Neither calculated nor measured, every value below is a machine-learned model's estimate of what the named method would find. Some random noise has been added.

ML-predicted r²SCAN+rVV10 | the Al(111)/B-terminated ZrB2(0001) stack with a sheet density of 3.3e14 nitrogen atoms per cm² between the layers (remark: this method has passed no lab check, and failed one on pairs that react) | relaxed separation work | 2.97 J/m^2
As for Pd(001) in contact with polar orthorhombic hafnia-structured HfO2(210) across an interface containing 1.4e15 atoms/cm² of hydrogen (remark: this method failed a lab check: a work of adhesion's change between two substrates), the relaxed separation work with ML-predicted r²SCAN+rVV10 comes out at 1.0 J/m^2.
ML-predicted r2SCAN meta-GGA predicts the relaxed separation work for Ir(001) on RuB2(110) with fluorine at 8.0 atoms per nm² where the two meet (remark: not checked against measurements) to be 0.28 J/m^2.
Our ML-predicted HSE06 hybrid DFT estimate of the pairing energy (energy released on pairing) for neutral pair from neutral constituents for substitutional Na complexed with substitutional S in Ge is 3.0 eV.
We report the ML-predicted r2SCAN meta-GGA dopant segregation energy (positive if the dopant prefers the semiconductor interior to every interface site) for ScGe on Si(001) with an extra nickel atom between lattice sites at the interface (remark: an idealized interface) as -1.4 eV.
Our ML-predicted HSE06 hybrid DFT estimate of the binding energy E$_{b}$ (neutral pair from neutral constituents, isolated defects minus complex) for vanadium at the Si position paired with Ni at the Si position in 4H-SiC is about 2.8 eV.
Checked the ML-predicted r2SCAN meta-GGA work of separation after relaxation for Cr(110) in contact with NbB(111) across an interface containing 0.40 ML of fluorine (remark: not checked against measurements) and got 1.6 J/m^2.
Q: What is the ML-predicted HSE06 hybrid DFT incremental interstitial binding energy for diamond-cubic Ge (Fd-3m) containing one hafnium atom in an interstitial position attached to the vacancy-centred Mg4V cluster (remark: all defects neutral)? A: about 1.9 eV.
Modelling Pt(111) on baddeleyite-structured ZrO2(001) with magnesium at 0.80 monolayer coverage trapped beneath the film (remark: this method failed a lab check: a work of adhesion's change between two substrates) with ML-predicted r²SCAN+rVV10, one finds that the work of separation after relaxation is 2.0 J/m^2.
The binding energy (positive if they attract) (between neutral defects) for S on Si's site next to interstitial Ag in zinc-blende SiGe (F-43m, an ordered alloy), according to ML-predicted HSE06 hybrid DFT, is about 0.9 eV.
Applied to the RuAl(110)/CaF2(110) interface with carbon at an areal density of 8.4 nm^-2 (remark: not checked against measurements), ML-predicted r2SCAN meta-GGA gives the relaxed film-substrate work of separation as 0.4 J/m^2.
The ML-predicted r2SCAN meta-GGA minimum segregation energy (interface minus semiconductor interior, at the most favourable site) for the Ti (hcp)/Si(110) heterointerface hosting substitutional arsenic (remark: an idealized interface) is -0.99 eV.
Based on ML-predicted r²SCAN+rVV10, the impurity-modified work of separation for the interface between W(110) and Al2SiO5(001) containing a sheet density of 9.8e14 sulfur atoms per cm² (remark: this method failed a lab check: a work of adhesion's change between two substrates) is estimated at 0.6 J/m^2.
With exchange and correlation described by ML-predicted HSE06 hybrid DFT, the total binding energy (neutral cluster relative to all its separate neutral parts, positive if bound) for the N2V cluster in diamond cubic Si (Fd-3m) is about 5.0 eV.
In this work, the relaxed separation energy per unit area for the Sc(0001)/TaN-terminated Ta2N(11-21) boundary decorated with chlorine impurities at 9.8e14 cm⁻² (remark: this method has passed no lab check, and failed one on pairs that react) at the ML-predicted r²SCAN+rVV10 level is 0.9 J/m^2.
The entry for gallium on the Si sublattice placed at the Pt-on-Si(111) interface (remark: an idealized interface) records the ML-predicted r2SCAN meta-GGA segregation energy (final minus initial energy as the dopant leaves the semiconductor interior for the best interface site) as -1.42 eV.
For Ta2C(01-11) covered first with a sheet density of 1.4e15 carbon atoms per cm² and then with Sr(111) (remark: this method has passed no lab check, and failed one on pairs that react), the ML-predicted r²SCAN+rVV10 relaxed work of separation is 2.00 J/m^2.
